Compound & Space group & Case & Method & Remark & Result \\
\hline
LuAgPd2Au & Ama2 & - & ML-r²SCAN & - & ρ(300 K) 9.2 μΩ·cm \\
As1 Be1 Ge1 P1 & Cc & - & ML-r²SCAN & - & κ$_{L}$ (avg., isotopically pure, 300 K, r2SCAN-BTE) 51 W/m·K \\
Pnma Ni2Si(001) on Fm-3m NaBr(100) & - & - & ML-r²SCAN+rVV10 with HSE06 band edges & this method failed a lab check & Schottky barrier to the conduction band 2.03 eV \\
Ni3 Pt6 Ru1 Sb3 Sc3 Sn2(010) & Cmcm & - & ML-r²SCAN & - & r²SCAN ΔE$_{ads}$(Cl) -0.87 eV \\
monolayer WSi2N4 on RuO2(110) & - & - & ML-r²SCAN+rVV10 with HSE06 band edges & this method failed a lab check & Schottky barrier to the conduction band 2.06 eV \\
β-Al$_{0.25}$In$_{0.5}$Ga$_{1.25}$O$_{3}$/β-Al$_{1.25}$In$_{0.25}$Ga$_{0.5}$O$_{3}$ heterojunction grown on β-In$_{0.25}$Ga$_{1.75}$O$_{3}$(010) & - & - & an ML model of a dielectric-dependent hybrid+SOC & this method failed a lab check & valence band lineup (β-Al$_{0.25}$In$_{0.5}$Ga$_{1.25}$O$_{3}$ measured from β-Al$_{1.25}$In$_{0.25}$Ga$_{0.5}$O$_{3}$) 0.24 eV \\
ZnCdSe (Zn content 18.75%)/HgZnSe (Hg content 37.5%) heterojunction grown on InP(001) & - & - & ML-HSE06+SOC & this method failed a lab check & conduction band lineup (Hg$_{0.375}$Zn$_{0.625}$Se measured from Zn$_{0.1875}$Cd$_{0.8125}$Se) -0.20 eV \\
K1 Na1 O2 Pt1 & P2$_{1}$/m & V$_\text{O}$ migration, ion charge: -2, path: the easiest & ML-HSE06 on a learned potential's paths & - & diffusion barrier 1.19 eV \\